Learned estimates of DFT results for materials that may not exist (not calculations).

Task: estimate the ML-r2SCAN and r2SCAN+rVV10 result for the cesium zinc fluoride CsZn2F5 (P21/m).
Answer: electronic dielectric constant 2.34

Q: What does ML-r2SCAN+rVV10 give for an I-42m Zr3GeO8(101)/P-4m2 CdZnTe2(112) [zincblende (110)] junction (remark: this method failed a lab check)?
A: The work of separation (WoS) is 0.69 J/m^2.

Q: What does ML-DFT-r2SCAN give for Al2TeS5 (P1)?
A: The electronic part of the relative permittivity at the r²SCAN level is 5.70.

Task: estimate the ML-DFT-r2SCAN result for In24WSi23O72 (C2).
Answer: static ε_r 12.1

Task: estimate the ML-r2SCAN+rVV10 result for Ba2MgS3 (Pnma).
Answer: modulus of elasticity in shear 26.7 GPa

Task: estimate the ML-r2SCAN+U result for Mg3Fe5Ge3O16 (Cmcm).
Answer: m_e* 11.9 mₑ

Q: What does ML-r2SCAN with HSE06 band edges give for a vacant Sn site in barium tin oxide BaSn4O9 (P321) (under the most favorable growth conditions for the defect) (remark: further charges may be stable)?
A: The defect formation energy E^f for a mid-gap Fermi level is 6.18 eV.

Q: What does ML-DFT-r2SCAN give for the (010) surface of RbZnRhF6 (Imma)?
A: The ionisation energy is 6.11 eV.

Task: estimate the ML-DFT-HSE06 result for amorphous Sb70Sr30 oxynitride with 5% N (remark: a learned potential made the glass).
Answer: predicted band gap (tail states included) 3.43 eV

Q: What does ML-DFT-r2SCAN give for S2AuAl (P63/mmc)?
A: The formation enthalpy is -0.83 eV per atom.

Q: What does ML-r2SCAN with HSE06 band edges give for antisite Y on the O sublattice in gadolinium yttrium oxide Gd3YO6 (Cmc21) (remark: further charges may be stable)?
A: The acceptor ionization energy (-/0) is 4.39 eV.

Q: What does ML-DFT-r2SCAN give for C12H6O2Br4 (C2) (remark: without LO-TO splitting)?
A: The maximum zone-center phonon frequency (no LO-TO splitting) is 3010 cm-1.

Task: estimate the ML-DFT-r2SCAN result for the hafnium tungsten telluride Hf2WTe2 (P4/mbm).
Answer: intrinsic resistivity at 300 K 56 μΩ cm

Task: estimate the ML-DFT-r2SCAN result for Mg2Fe2Si2N (C2/m).
Answer: B_0 108 GPa

Task: estimate the ML-r2SCAN+rVV10 result for glassy silver-germanium-selenium-sulfur (19 at.% Ag, 34 at.% Ge, 22 at.% Se and 25 at.% S) (remark: a learned potential made the glass).
Answer: density (d) 5.05 g/cm^3

Q: What does ML-DFT-r2SCAN give for glassy Te-Al-La-O (cation ratio Te:Al:La = 36:33:31) (remark: a learned potential made the glass)?
A: The predicted band gap (tail states included) is 3.11 eV.

Q: What does ML-r2SCAN+rVV10 give for glassy Al26.4Zr14.1La3.6Hf1.4O10.9N43.5 (remark: a learned potential made the glass)?
A: The Young's modulus E is 165 GPa.

Q: What does ML-r2SCAN with HSE06's shift give for glassy La-Al-Y-Hf-O (cation ratio La:Al:Y:Hf = 44:41:11:4) (remark: a learned potential made the glass; this method failed a lab check)?
A: The predicted Tauc optical gap is 5.59 eV.

Q: What does ML-DFT-r2SCAN give for Ca3Al4Si3 (C2/m)?
A: The formation enthalpy is -0.35 eV per atom.

Task: estimate the ML-DFT-r2SCAN result for Cr2CoIr (I4/mmm).
Answer: B_0 168 GPa

Task: estimate the ML-DFT-HSE06 result for a (131)-oriented surface of cadmium gallium phosphide Cd7GaP16 (P1) (from the bulk band edges).
Answer: ionisation energy 5.34 eV

Q: What does an ML model of a dielectric-dependent hybrid + spin-orbit coupling give for the Ba0.5Sr0.5Hf0.25Sn0.75O3–KNb0.25Ta0.75O3 heterointerface on a (001) SrHf0.5Ti0.5O3 substrate (remark: this method failed a lab check)?
A: The CBO (second layer − the first layer) is -1.31 eV.

Q: What does ML-DFT-r2SCAN give for intermetallic Ti4VAl3 (C2/m)?
A: The modulus of elasticity in shear is 61 GPa.

Task: estimate the ML-r2SCAN+U result for the scandium manganese oxide Sc7Mn3O15 (Cc).
Answer: B_0 173 GPa